Crystal & Space group & Case & Theory & Remark & Result \\
\hline
silicon yttrium scandium oxynitride glass (Si0.69Y0.24Sc0.07O1.041N0.536) & - & - & ML-DFT (r2SCAN) & a learned potential made the glass & predicted E_gap (incl. tail states) 3.47 eV \\
As2 Ni2 Zn1 & P6_3mc & (0001) surface & ML-r2SCAN+rVV10 & - & surface formation energy 0.93 J m⁻² \\
indium monoselenide & P6_3/mmc & Cl_Se & ML-hybrid DFT (HSE06) & further charges may be stable & acceptor ionization energy (-/0) 1.20 eV \\
Cu2 Mn1 S4 Ti1 & I-42m & - & ML-DFT (r2SCAN) & - & ΔE_f -0.93 eV atom⁻¹ \\
body-centered tetragonal indium & - & isolated Sr impurity & ML-DFT (r2SCAN) & - & E_sol relative to the pure solute element -1.43 eV \\
Sr2GaN & P63/mmc & - & ML-DFT (r2SCAN) & - & Drude plasma frequency 2.47 eV \\
Na8Nb5V15O36 & C2/m & - & ML-DFT (r2SCAN) & - & modulus of rigidity 64 GPa \\
amorphous Y48Si45B7 oxide & - & - & ML-r2SCAN with HSE06's shift & a learned potential made the glass; this method failed a lab check & predicted E_Tauc 6.28 eV \\